Machine-learned estimates follow: all values approximate what the named method would give, and none is a calculation or measurement. Some random noise has been added.

The estimated HSE06 result for the pair binding energy of germanium containing a single Zr atom replacing Ge and a substitutional Y atom as nearest neighbours (remark: all defects neutral) is 2.52 eV.
Method: estimated HSE06; property: defect-pair binding energy (all species neutral, positive for attraction); structure: SiGe, ordered as zinc blende (the real alloy is random) containing Sn occupying one Si site and the Ru_i defect as nearest neighbours; value: -0.3 eV.
If you need the defect-pair binding energy for Pd occupying one Ge site in the first coordination shell of one Zr atom in place of a host Ge atom in SiGe (F-43m) (remark: all defects neutral), estimated HSE06 gives about 1.1 eV.
Estimated HSE06 puts the neutral-state binding energy for silicon containing one Mo atom in place of a host Si atom and interstitial B as nearest neighbours at about 2.88 eV.
